AlGaSb (25% Al)–AlGaSb (87.5% Al) heterointerface grown on ZnTe(110) / ML-HSE06+SOC (remark: this method failed a lab check) / conduction band offset (second layer relative to the first layer): 0.13 eV